Values estimated by a neural network.

| Formula | Symmetry | Method | Remark | Result |
|---|---|---|---|---|
| Fe2Ti8O19 | P-1 | ML-HSE06 hybrid DFT | - | estimated band gap 3.3 eV |
| SrCaMn2Si4O12 | P-1 | ML-r2SCAN+U | - | estimated band gap 3.5 eV |
| ErBi/InAlP2 (001) | - | ML-r2SCAN with HSE06 band edges | this method failed a lab check; 4f levels left out | electron barrier 1.0 eV |
| Ba2 O7 S2 | Cm, monoclinic | ML-r2SCAN meta-GGA | - | electronic permittivity 2.7 |
| TiAl2/BP (001) | - | ML-r2SCAN with HSE06 band edges | this method failed a lab check | electron barrier 0.9 eV |
| AgSi/a-HfO2 gate stack, interfacial oxygen 4.5 nm⁻² | - | ML-r2SCAN meta-GGA | a learned potential made the glass | unrelaxed work of separation 3.0 J/m² |
| amorphous 44.3Al2O3-32.1SiO2-8.4Y2O3-15.3ZrO2 (mol%) | - | ML-r2SCAN+rVV10 | a learned potential made the glass | density 3.5 g/cm³ |
| Al1 Ga4 Mg10 Zn1 | Cmmm, orthorhombic | ML-r2SCAN meta-GGA | - | shear modulus 25 GPa |